Compound  Space group  Theory  Remark  Result
SrGeN2  F222, orthorhombic  ML-r2SCAN, without spin-orbit coupling, over all directions  -  electron band mass 0.32 m₀
Pd(001) in contact with BaWO4(001)  -  ML-r2SCAN+rVV10 with HSE06 band edges  -  n-type Schottky barrier height 2.56 eV
amorphous SiO2/HfO2 interface modified by a layer of polonium oxide  -  ML-r²SCAN  a learned potential made the glass; this method failed a lab check; the HfO2 is largely crystalline  threshold-voltage change (ΔVTH) -0.844 V
Cu3AgS6O2  Fdd2, orthorhombic  ML-r2SCAN+rVV10  -  plasma energy 1.64 eV
crystalline NbZnC2 on amorphous HfO2  -  ML-r²SCAN  a learned potential made the glass  unrelaxed W_sep 2.27 J m-2
CoSn3Sb3  P1  ML-r²SCAN  -  estimated electronic band gap 0.00 eV
Pd2Pt3Co4  C2/m, monoclinic  ML-r²SCAN  -  estimated electronic band gap 0.00 eV
CuSc2O4  P-1, triclinic  ML-r²SCAN  -  incompressibility 156 GPa